Surrogate-model predictions

1. Zr3O(0001)/monoclinic MoO2(010) stack: surrogate r2SCAN+rVV10 separation work 4.3 J/m2
2. Pm-3m HfIr3(111) on Pnnm RuSb2(101): surrogate r2SCAN+rVV10 (remark: this method failed a lab check: work of separation) separation work 3.2 J/m2
3. Fm-3m KI(100) on Pbam Pb3O4(100): surrogate r2SCAN+rVV10 separation work 0.4 J/m2
4. NdGa2(10-11)/CaAg(010) stack: surrogate r2SCAN+rVV10 separation work 1.5 J/m2
5. Pbcn Mo2C(010) on Fm-3m Be2C(111): surrogate r2SCAN+rVV10 (remark: this method failed a lab check: work of separation) separation work 2.6 J/m2
6. BaMg2Sb2(0001)/TiO2(101) (P4_2/mnm) stack: surrogate r2SCAN+rVV10 separation work 0.9 J/m2
7. P-3m1 SrMg2Sb2(0001) on P6322 BaAl2O4(0001): surrogate r2SCAN+rVV10 separation work 1.6 J/m2
8. Bi2Ru2O7(110)/Sn(100) stack: surrogate r2SCAN+rVV10 separation work 1.5 J/m2